Surrogate-model predictions for materials that may not exist (not simulated directly)

ML-r2SCAN meta-GGA predicts that La2Mg16Ga (space group R3m) has a predicted electronic band gap of 0.00 eV.
ML-HSE06 hybrid DFT predicts that the (001) surface of BaThP2 (space group P2/m) (from the bulk band edges) has an ionization potential of 2.09 eV.
ML-r2SCAN meta-GGA predicts that Ba4GaCu4Au3 (space group P-6m2) has a predicted electronic band gap of 0.00 eV.
ML-r2SCAN meta-GGA predicts that the (100) surface of AlSbTe (space group C2/m) has a F adsorption energy (r2SCAN) of -0.05 eV.
ML-r2SCAN+rVV10 predicts that NaSiB3O7 (space group P2_1) has a me* of 0.62 m_e.
ML-r2SCAN+rVV10 gives the dilute limit of Ge doping in C (space group P6_3/mmc) a heat of solution ΔH_sol from the pure element of 6.00 eV.
ML-r2SCAN meta-GGA gives neutral V_La in La4ScAg (space group P4/mmm) (lanthanum chemical potential at its upper limit) a ΔEf of 1.49 eV.
ML-r2SCAN+rVV10 with HSE06 band edges gives R-3m Bi2Te2S(0001) on R-3c InBO3(10-11) a ΔEv (Bi2Te2S relative to InBO3) of 2.18 eV.
ML-HSE06 hybrid DFT predicts that NaAg3TiSe4 (space group P-43m) has a predicted electronic band gap of 2.23 eV.
ML-r2SCAN meta-GGA gives Ba3AgSn2 (space group Cmmm) a Drude plasma frequency of 2.98 eV.
ML-r2SCAN meta-GGA predicts that TiAlSi (space group C2/c) has an αV/3 at room temperature of 10.2 ppm/°C.
ML-HSE06 hybrid DFT gives Y2Mg3C3N8 (space group C2) a formation energy from the elements of -0.86 eV/atom.
ML-r2SCAN+U predicts that Li2LaCeF8 (space group I-4) has a predicted electronic band gap of 2.10 eV.
ML-r2SCAN with HSE06 band edges predicts that PdSn4/SiGe (001) (remark: this method failed a lab check) has an n-SBH of 0.77 eV.
ML-HSE06 with spin–orbit coupling gives the SiSn (Sn content 3.125%)/SiGe (Ge content 59.375%) heterojunction (substrate: Si(001)) (remark: this method failed a lab check) a ΔEc (Si0.40625Ge0.59375 relative to Si0.96875Sn0.03125) of 0.22 eV.
an ML model of a learned potential gives amorphous Ta46Si41Sr13 oxynitride with 7% N a dens. of 5.06 g/cc.
ML-r2SCAN+rVV10 predicts that a W (110)/Al-ended aluminium diboride-structured AlB2 (10−14) stack (remark: this method failed a lab check) has a reversible work per unit area to separate the interface into two free surfaces of 4.02 J/m^2.
ML-r2SCAN meta-GGA gives TeO3 (space group Pnma) a predicted electronic band gap of 1.78 eV.
ML-r2SCAN+rVV10 with HSE06 band edges gives the K2SO4 (010)/Bi2OS2 (001) interface a ΔEv (K2SO4 relative to Bi2OS2) of -2.69 eV.
ML-r2SCAN+rVV10 gives Au (111) grown on MgGeAs2 (100), lattice match 3 (remark: this method failed a lab check) a work per unit area to separate the interface into two free surfaces of 1.46 J/m^2.
ML-r2SCAN meta-GGA predicts that NbRh3/BP (001) has a specific interface energy γi of 1.23 J/m^2.
ML-r2SCAN meta-GGA predicts that the (0001) surface of YbTc2 (space group P63/mmc) has a specific surface energy of 1.88 J/m^2.
ML-PBEsol+U gives Hf4Nb2O13 (space group Ima2) a static k value of 35.6.
ML-r2SCAN meta-GGA gives amorphous SiO2/HfO2 with an oxide layer of 75% La and 25% Ti (remark: a learned potential made the glass; this method failed a lab check; the HfO2 is largely crystalline) a threshold voltage shift of -0.496 V.
ML-DD-RSH-CAM gives Mg_Sc in ScAl3C3 (space group P6_3/mmc) (remark: further charges may be stable) an acceptor ionization energy (0/-1) of 0.00 eV.
ML-r2SCAN+rVV10 gives YSeI (space group Pmmn) a me* of 0.93 m_e.
ML-HSE06 hybrid DFT gives CuGa2Si2N5 (space group P2_1) a predicted electronic band gap of 2.95 eV.
an ML model of a learned potential gives amorphous Si0.73Sc0.17Y0.06Al0.04Ox a dens. of 2.58 g/cc.
ML-r2SCAN with hybrid band edges gives the monolayer MoS2–amorphous Dy0.7Ga0.3O1.5 interface (remark: a learned potential made the glass; this method failed a lab check; 4f levels left out) an electron injection barrier of 2.78 eV.
ML-r2SCAN with HSE06's shift gives amorphous Al0.42Ca0.35Si0.23Ox (remark: a learned potential made the glass; this method failed a lab check) a predicted optical band gap Eg from the Tauc plot of 5.91 eV.
ML-r2SCAN+rVV10 gives a two-layer NaAsH2O2 slab (remark: this method failed a lab check) an energy per unit area required to separate the layers of 0.230 J/m^2.
ML-DD-r2SCANH gives NbVO4F2 (space group Pna21) a predicted electronic band gap of 4.39 eV.